Rough figures, taken from calculations and perturbed at random.

Checked the approximate r2SCAN+rVV10 ideal work of separation for a MgCu2-type ZrW2(110)/CsCl-type TiRe(110) junction and got 5.5 J/m2.
What does approximate r2SCAN+rVV10 give for the ideal work of separation of a tetragonal CoSn2(110)/cubic LuS(100) junction? about 1.62 J/m2.
The ideal work of separation that approximate r2SCAN+rVV10 assigns to a hexagonal WS2(0001)/cubic PbS(111) junction is about 0.11 J/m2.
Entry for CuZn(110) on MoC(10−11) (tungsten carbide structure): approximate r2SCAN+rVV10 ideal work of separation = about 2.98 J/m2.
The value we adopt for the approximate r2SCAN+rVV10 ideal work of separation of an A15 W(110)/cubic GaAs(110) junction (remark: this method failed a lab check: work of separation) is about 3.22 J/m2.
We consider a body-centered cubic Ta(100)/tetragonal ZnP2(001) junction (remark: this method failed a lab check: work of separation), for which the approximate r2SCAN+rVV10 ideal work of separation is 3.5 J/m2.
If approximate r2SCAN+rVV10 is used for Pm-3m ZrIr3(110) on Cmmm Ta5B6(010), the resulting ideal work of separation is about 6.10 J/m2.
With the approximate r2SCAN+rVV10 functional, the ideal work of separation for the Cu3Au(111)–AlF3(01−12) interface (remark: this method failed a lab check: a work of adhesion's change between two substrates) works out to about 0.24 J/m2.
The approximate r2SCAN+rVV10 value of the ideal work of separation for I41md NbP(103) on R-3m GeSb2Te4(0001) (remark: this method failed a lab check: work of separation) is about 0.4 J/m2.
Approximate r2SCAN+rVV10 ideal work of separation for Fm-3m BaSe(100) on R-3m KPrTe2(10-14): about 1.05 J/m2.
